Calculated results with some random noise added

- α-Al2O3, Mg_Al-Mg_Al complex: approximate HSE06 binding energy (attraction positive) for Mg_Al(-1) + Mg_Al(-1) → Mg_Al–Mg_Al(-2) -0.31 eV
- HfO2 (Pca21), La_Hf substitutional defect immediately neighbouring the Y_Hf substitutional defect: approximate HSE06 (remark: the host may rearrange around La_Hf–Y_Hf(+2); the host may rearrange around La_Hf(+1); the host may rearrange around Y_Hf(+1)) binding energy (positive if they attract) (La_Hf(+1) + Y_Hf(+1) → La_Hf–Y_Hf(+2)) 0.86 eV
- 3C-SiC (F-43m), vanadium interstitial migration, q = +2, unpaired electrons: 3: approximate DFT (r2SCAN) (remark: If the spin changes on the way, to 1 unpaired electrons, the barrier in r2SCAN could be as low as 2.49 eV; If the spin changes on the way, to 1 unpaired electrons, the barrier in HSE06 could be as low as 2.58 eV) E_mig for 3D diffusion 2.5 eV
- baddeleyite (ZrO2), Hf on Zr's site next to La on Zr's site: approximate HSE06 E(0/-1) − E_VBM 0.41 eV
- wurtzite GaN, nearest-neighbor pair of a vacancy on the gallium site and carbon in place of one nitrogen atom: approximate HSE06 (remark: C_N–v_Ga(0) can rearrange into a lower defect; C_N–v_Ga can rearrange into a lower defect) 0/-3 level relative to the VBM 2.91 eV